Estimated by a model fitted to DFT

{"compound": "monoclinic hafnium dioxide", "space_group": "P2_1/c", "system": "F replacing O adjacent to La replacing Hf", "method": "ML-predicted DFT-HSE06", "remark": "shallow levels aren't counted", "transition level (0/−2) above Ev [eV]": 5.6}
{"compound": "monoclinic zirconium oxide", "system": "In replacing Zr adjacent to Li in an interstitial position", "method": "ML-predicted DFT-HSE06", "association energy (energy released on pairing) for In_Zr⁻¹ + Li_i⁺¹ ⇌ (In_Zr-Li_i)⁰ [eV]": 0.47}